Surrogate-model predictions

hexagonal Hf (10-11) grown on β-Ag2MoO4 (111) by ML-predicted r2SCAN+rVV10 (remark: this method failed a lab check: work of separation) => work of separation 3.96 J/m2
tetragonal FePt (001) grown on trigonal Rb2PtC2 (10-10) by ML-predicted r2SCAN+rVV10 (remark: this method failed a lab check: work of separation) => work of separation 0.49 J/m2
NaTl-type LiGa (111) grown on cubic CaTe (100) by ML-predicted r2SCAN+rVV10 (remark: this method failed a lab check: work of separation) => work of separation 0.43 J/m2
hexagonal Co (0001) grown on γ′-Cu3Al (100) by ML-predicted r2SCAN+rVV10 => work of separation 3.58 J/m2